Estimated by a model fitted to DFT

Within surrogate HSE06, a complex of a single Be atom replacing Hf and Re at a site normally held by Hf at nearest-neighbour separation in hafnon, HfSiO4 (remark: shallow levels aren't counted) is found to have a ε(-1/-2) above the valence band maximum of 4.62 eV.
Within estimated HSE06, C on the O sublattice directly beside the Sn_Si substitutional defect in sinoite (Si2N2O) (remark: shallow levels aren't counted) is found to have a location of ε(+2/+1) above the valence band edge of 0.36 eV.
Within surrogate HSE06, the K_i-O_i pair in monoclinic ZrO2 (remark: shallow levels aren't counted) is found to have a transition level for +2/+1 relative to the VBM of 0.71 eV.
Substitutional Cl on the N site paired with Ca substituting for Al at nearest-neighbour distance in wurtzite AlN was studied in ML-predicted HSE06 (remark: shallow levels aren't counted), where its position of the 0/-1 level above the VBM equals 5.29 eV.
A nearest-neighbor pair of La on the Ge site and an As_Ge substitution in rutile GeO2 was studied in ML-HSE06 (remark: shallow levels aren't counted), where its transition level above valence band (+1/0) equals 0.61 eV.
The Fe_Zr-K_i pair in HfZrO4 (space group Pc) (an ordered alloy) was studied in estimated HSE06 (remark: shallow levels aren't counted), where its +1/0 level relative to the VBM equals 0.97 eV.
Within surrogate HSE06, Ga on Si's site next to Zn on Si's site in β-Si3N4 (remark: shallow levels aren't counted) is found to have a 0/-1 charge-state transition energy above the VBM of 0.62 eV.
Sc on Si's site next to interstitial O in α-quartz SiO2 was studied in surrogate HSE06 (remark: shallow levels aren't counted), where its transition level above valence band (-1/-2) equals 5.08 eV.
Within estimated HSE06, the Se_N-O_i pair in hexagonal GaN (remark: shallow levels aren't counted) is found to have a +1/-1 level relative to the VBM of 1.98 eV.
A complex of beryllium at an indium site and a V_Ga vacancy in crystalline InGaZnO4, with Ga and Zn ordered in rows was studied in ML-HSE06 (remark: shallow levels aren't counted), where its ε(-3/-4) referenced to the valence band edge equals 2.27 eV.
Within ML-estimated HSE06, a single O atom replacing Si with Sn at a site normally held by Si as its nearest neighbour in 4H-SiC (space group P63mc) (remark: shallow levels aren't counted) is found to have a +1/0 charge-state transition energy above the VBM of 1.1 eV.
Lu on the C site paired with Sn replacing a C atom in diamond was studied in estimated HSE06 (remark: shallow levels aren't counted), where its +1/0 level, VBM-referenced equals 3.61 eV.
The first-neighbour pair formed by As occupying one O site and a single Ca atom replacing Hf in baddeleyite-type HfO2 was studied in ML-HSE06 (remark: shallow levels aren't counted), where its transition level above valence band (0/-1) equals 2.74 eV.
Within estimated HSE06, Ge occupying one Sn site directly beside one Zn atom in place of a host Sn atom in α-SnO (remark: shallow levels aren't counted) is found to have a transition level above valence band (0/-1) of 0.42 eV.
Within surrogate HSE06, the Mn_La-Na_La complex in rhombohedral LaAlO3 (remark: shallow levels aren't counted) is found to have a +1/0 thermodynamic level (from VBM) of 0.37 eV.
Within ML-predicted HSE06, Be on the Mg sublattice immediately neighbouring N on the O sublattice in periclase (MgO) (remark: shallow levels aren't counted) is found to have a transition level above valence band (+3/+1) of 1.25 eV.
Within ML-estimated HSE06, F on the P sublattice and substitutional Se on the P site side by side in zinc-blende InP (remark: shallow levels aren't counted) is found to have a ε(+3/+1) referenced to the valence band edge of 0.53 eV.
The Be_i defect as a nearest neighbour of S occupying one Si site in diamond cubic Si (space group Fd-3m) was studied in ML-estimated HSE06 (remark: shallow levels aren't counted), where its thermodynamic +1/0 level above the valence band equals 0.74 eV.
Within ML-HSE06, the As_Zn-Cr_i complex in wurtzite ZnO (space group P63mc) (remark: shallow levels aren't counted) is found to have a ε(+3/+2) above the valence band maximum of 0.89 eV.
The P_N-Ni_i complex in bulk hexagonal BN was studied in surrogate HSE06 (remark: shallow levels aren't counted), where its thermodynamic 0/-1 level above the valence band equals 4.87 eV.
Ga substituting for Cu next to a Ni interstitial in cuprite Cu2O was studied in ML-predicted HSE06 (remark: shallow levels aren't counted), where its transition level above valence band (+1/0) equals 1.2 eV.
Within estimated HSE06, a complex of Sn replacing a Ga atom and an extra, interstitial Cu atom in zinc-blende GaAs (remark: shallow levels aren't counted) is found to have a ε(+2/0) above the valence band maximum of 0.96 eV.
Within estimated HSE06, In in place of one Ga atom next to Mo replacing a Ga atom in monoclinic Ga2O3 (remark: shallow levels aren't counted) is found to have a +3/+2 charge-state transition energy above the VBM of 1.31 eV.
Within ML-HSE06, a complex of a N_O substitution and Ta at a Ti site in anatase (TiO2) (remark: shallow levels aren't counted) is found to have a ε(+6/0) − E_V of 2.02 eV.